{"compound": "melt-quenched amorphous In–Ge–Si (76 at.% In, 10 at.% Ge and 14 at.% Si)", "method": "ML-r²SCAN+rVV10", "remark": "a learned potential made the glass", "mean bond length [Å]": 2.842}
{"compound": "La2IrPdAu4", "space_group": "Amm2", "method": "ML-DFT (r2SCAN)", "Poisson ratio": 0.388}